A fitted model's guesses.

Task: estimate the ML-r2SCAN result for Ir13Mn3 [Amm2].
Answer: Drude plasma energy ħΩ_p 3.61 eV

Task: estimate the ML-r2SCAN result for Ba2In5Pd4 [No. 69].
Answer: Drude plasma energy ħΩ_p 3.53 eV

Q: What does ML-r2SCAN give for PdSc4Zn3 [No. 123]?
A: The Drude plasma energy ħΩ_p is 4.22 eV.

Task: estimate the ML-r2SCAN result for Sn3SrZn3 [No. 166].
Answer: Drude plasma energy ħΩ_p 3.79 eV

Q: What does ML-r2SCAN give for AgHfZn2 [No. 63]?
A: The Drude plasma energy ħΩ_p is 4.16 eV.

Task: estimate the ML-r2SCAN+rVV10, from the Fermi surface result for Ba2Ir5K6Si [No. 107].
Answer: direction-averaged plasma frequency 2.07 eV

Q: What does ML-r2SCAN give for Au3La2Y9Zn [No. 225]?
A: The Drude plasma energy ħΩ_p is 1.67 eV.

Task: estimate the ML-r2SCAN result for In3Ga3Sn8 [Immm].
Answer: Drude plasma energy ħΩ_p 6.20 eV

Task: estimate the ML-r2SCAN result for Pd3Pt13SnTbZn15 [No. 123].
Answer: Drude plasma energy ħΩ_p 4.98 eV

Task: estimate the ML-r2SCAN result for Co5Rh [No. 38].
Answer: Drude plasma energy ħΩ_p 5.79 eV

Task: estimate the ML-r2SCAN result for Co3CrTa2 [No. 166].
Answer: Drude plasma energy ħΩ_p 2.77 eV

Q: What does ML-r2SCAN give for Sc4AuZnC2 [P-6m2]?
A: The Drude plasma energy ħΩ_p is 2.98 eV.

Task: estimate the ML-r2SCAN result for RuWZn4 [No. 22].
Answer: Drude plasma energy ħΩ_p 3.10 eV

Q: What does ML-r2SCAN give for HfMn8Mo3 [No. 156]?
A: The Drude plasma energy ħΩ_p is 1.31 eV.

Task: estimate the ML-r2SCAN+rVV10 result for Ba3La21ScTe26 [P-1].
Answer: Drude plasma energy ħΩ_p 2.96 eV

Q: What does ML-r2SCAN give for CaAg11Zn [C2/m]?
A: The Drude plasma energy ħΩ_p is 6.04 eV.

Q: What does ML-r2SCAN give for Ca6GaRh5 [No. 71]?
A: The Drude plasma energy ħΩ_p is 4.08 eV.

Q: What does ML-r2SCAN give for Mo5Nb6Ta [No. 65]?
A: The Drude plasma energy ħΩ_p is 6.89 eV.

Task: estimate the ML-r2SCAN result for Cu2Ga2Ge4La3 [No. 71].
Answer: Drude plasma energy ħΩ_p 3.03 eV

Q: What does ML-r2SCAN give for B2LaMoRh [No. 22]?
A: The Drude plasma energy ħΩ_p is 2.60 eV.

Q: What does ML-r2SCAN give for Co8Ga3Ir4Si [No. 166]?
A: The Drude plasma energy ħΩ_p is 4.40 eV.

Task: estimate the ML-r2SCAN+rVV10 result for Y6RhBi2 [P-62m].
Answer: Drude plasma energy ħΩ_p 1.93 eV

Q: What does an ML model of the bands' velocities (r2SCAN, with PBEsol's spin-orbit correction) give for Au4Ca3In [No. 166]?
A: The intraband plasma energy at the r2SCAN level is 4.51 eV.

Task: estimate the ML-r2SCAN result for Hf3Ti3NbGa4Cu4Ni [P31m].
Answer: Drude plasma energy ħΩ_p 1.92 eV